* L10 MnPt (101) on top of rhombohedral In₅Cl₉ (01-12), coincidence cell 2: ML-r2SCAN+rVV10 with HSE06 band edges (remark: this method failed a lab check) Schottky barrier to the conduction band 1.18 eV